Compound & Symmetry & System & Theory & Remark & Result \\
\hline
monoclinic Ti2PdGe2 & Cm & - & ML-r2SCAN & - & energy of formation -0.62 eV/atom \\
Sr2Co(GdO3)2 & C2/m & (010) surface, from the bulk band edges & ML-HSE06 & - & ionization energy 4.16 eV \\
ZnF2(101) on ZrN(100) & - & - & ML-r²SCAN+rVV10 & this method failed a lab check & work of separation 1.90 J/m² \\
monoclinic Ca4V4PdPbO16 & C2/c & - & ML-r²SCAN+rVV10 & - & bulk modulus 90 GPa \\
orthorhombic Sc3P2S & Immm & - & ML-r2SCAN & - & bulk modulus 104 GPa \\
LiH(100) on rhombohedral Al2O3(0001), coincidence cell 2 & - & - & ML-r²SCAN+rVV10 & this method failed a lab check & work of separation 1.52 J/m² \\
monoclinic MnCr2Te6 & C2/m & - & ML-r²SCAN+rVV10 & - & bulk modulus 36.3 GPa \\
HfAl3 deposited on CdZnTe2(110) & - & - & ML-r2SCAN & - & interface energy 1.04 J/m² \\